Surrogate-model predictions (not calculations).

[ML-r2SCAN] TaNi₂Rh (P4/mmm, #123): intraband plasma frequency = 2.7 eV
[ML-r²SCAN+U] Mg₃Al₂Ga₄Cu₄Ru₄O₂₃ (P3̄m1, #164): intraband plasma frequency = 0.7 eV
[ML-r2SCAN] OZr2Pt (Cmcm): intraband plasma frequency = 3.6 eV
[ML-r2SCAN] Ca₃NbHf₂N₆ (C2/m, #12): intraband plasma frequency = 3.5 eV
[ML-r2SCAN] BaZn₂GaRh₃ (P4₂/mnm, #136): intraband plasma frequency = 3.4 eV
[ML-r2SCAN] Y₆Ag₅Bi (Immm, #71): intraband plasma frequency = 3.0 eV
[ML-r2SCAN] Y₃Sc₂Nb₄Cu₃ (Pmma, #51): intraband plasma frequency = 2.6 eV
[ML-r2SCAN] Sc2HfNi4Ge4 (Immm): intraband plasma frequency = 2.7 eV
[ML-r2SCAN] Ti₃CoCu₂In₃ (P6̄2m, #189): intraband plasma frequency = 1.8 eV
[ML-r2SCAN] PdInGa₂ (P2₁, #4): intraband plasma frequency = 4.8 eV
[ML-r2SCAN] CaLa₂Pt₉ (R3̄m, #166): intraband plasma frequency = 3.1 eV
[ML-r2SCAN] Sc₃BeS (Pnma, #62): intraband plasma frequency = 2.1 eV
[ML-r²SCAN+rVV10] CrTi3Se6S2 (R-3m): intraband plasma frequency = 2.1 eV
[ML-r2SCAN] Sr₂Ca₂Ga (I4/mmm, #139): intraband plasma frequency = 3.1 eV
[ML-r2SCAN] La₄HfSc₇Ag₈ (P4/mbm, #127): intraband plasma frequency = 2.4 eV
[ML-r²SCAN+rVV10] Ba4IrS3 (P2/c): intraband plasma frequency = 1.0 eV